Rough figures, taken from calculations and perturbed at random

We ran approximate r2SCAN on Ti_i in the +4 charge state in LiTaO3 [R3c] (rhombohedral) and found that its hopping barrier for long-range diffusion (in all three dimensions) is 3.36 eV.

We ran approximate HSE06 on S(i)(-2) in wurtzite BeO and found that its rate-limiting migration barrier (in all three dimensions) is 3.32 eV.

We ran approximate r2SCAN on mobile interstitial La with charge +3 in bixbyite Sc2O3 and found that its migration enthalpy (in all three dimensions) is 2.71 eV.

When O_i carrying total charge 0 in zinc-blende AlAs is calculated with approximate r2SCAN (remark: The program warned of excitonic_instability at the lowest form or on the highest hop, so an electronic state may not be the lowest), the migration energy (in all three dimensions) is 0.98 eV.

We ran approximate HSE06 on the Si_Al-V_Al pair [-2] in θ-Al2O3 and found that its migration energy (along [0 1 0]) is 3.83 eV.

When the Cl_O-V_O pair in charge state +1 in ZrO2 [P21/c] (monoclinic) is calculated with approximate r2SCAN (remark: At the highest saddle the closed shell isn't the lowest electronic state), the migration energy (within the (1 0 0) plane) is 2.73 eV.

When interstitially diffusing Br in charge state +1 in TiO2 [P42/mnm] (rutile) is calculated with approximate HSE06, the energy barrier for diffusion (excluding formation) (in all three dimensions) is 1.51 eV.

When Cr interstitial, q = +1 in WSe2 (bulk 2H, unpaired electrons: 5) is calculated with approximate r2SCAN, the kinetic barrier to long-range diffusion (within the (0 0 1) plane) is 0.3 eV.